ML-DFT-HSE06 predicts that monoclinic La2Nd3O4F7 (C2, no. 5) (remark: 4f levels left out) has a predicted band gap of 6.75 eV.
ML-DFT-HSE06 gives triclinic Zr7O11N2 (P1, no. 1) a predicted band gap of 4.36 eV.
ML-DFT-HSE06 predicts that orthorhombic BaV10O15 (Cmce, no. 64) has a predicted band gap of 1.52 eV.
ML-DFT-HSE06 predicts that B-type Tb2Si2O7 (remark: 4f levels left out) has a predicted band gap of 6.66 eV.
ML-DFT-HSE06 predicts that tetragonal Tl2RaNb4O12 (I-4, no. 82) has a predicted band gap of 3.02 eV.
ML-DFT-HSE06 gives Cu12Ti3S8 (Fm-3m) a predicted band gap of 0.40 eV.
ML-DFT-HSE06 predicts that Cd4Hg4Te6SeS (P1) has a predicted band gap of 0.75 eV.
ML-DFT-HSE06 gives monoclinic Pr2TaAsO8 (C2, no. 5) (remark: 4f levels left out) a predicted band gap of 5.34 eV.
ML-DFT-HSE06 predicts that Sn2Bi3SbPd15 (P4mm) has a predicted band gap of 0.00 eV.
ML-DFT-HSE06 gives orthorhombic Sr5Sb4 (Cmce, no. 64) a predicted band gap of 0.54 eV.
ML-DFT-HSE06 gives Ca3ZnSi2O8 (Cmmm) a predicted band gap of 5.42 eV.
ML-DFT-HSE06 gives Al2Zn3Cu8Ni2Ge4 (Pmmm) a predicted band gap of 0.00 eV.
ML-DFT-HSE06 predicts that orthorhombic RbZnCdSe3 (Cmcm, no. 63) has a predicted band gap of 0.00 eV.
ML-DFT-HSE06 gives Bi7FeBr12 (R-3) a predicted band gap of 1.19 eV.
ML-DFT-HSE06 predicts that orthorhombic Ta9Ti3Ge4Te24 (Pnma, no. 62) has a predicted band gap of 0.00 eV.
ML-DFT-HSE06 gives Ca3Tm6SnS13 (Pnma) (remark: 4f levels left out) a predicted band gap of 1.90 eV.